Machine-learning estimates, not calculations

wurtzite AlN, nearest-neighbour configuration of the H interstitial and Na substituting for Al
functional: estimated HSE06
pair binding energy at total charge -1: 2.42 eV